compound, symmetry, case, functional, workfunction [eV]
vanadium lead carbide V2PbC, "P63/mmc, No. 194", (0001) face, ML-DFT-PBEsol, 4.60
intermetallic Ba6Ga8Pd4Rh15(110), "I222, No. 23", -, ML-DFT-r2SCAN, 2.85
intermetallic LaCu3(221), "Pm-3m, No. 221", -, ML-DFT-r2SCAN, 2.83
tantalum indium platinum nitride Ta5In9Pt6N10, "P-1, No. 2", (01-1) face, ML-DFT-r2SCAN, 4.21
intermetallic Mg6Co2In(103), "Immm, No. 71", -, ML-DFT-r2SCAN, 3.71
intermetallic LiGaIn2(001), "Cmcm, No. 63", -, ML-DFT-r2SCAN, 3.96
Ta2Pd3Hg, P63/mmc, (11-22) surface, ML-DFT-r2SCAN, 4.44
ordered Au3Ga0.5Al0.5(001), "I4/mmm, No. 139", -, ML-r²SCAN+rVV10, 4.85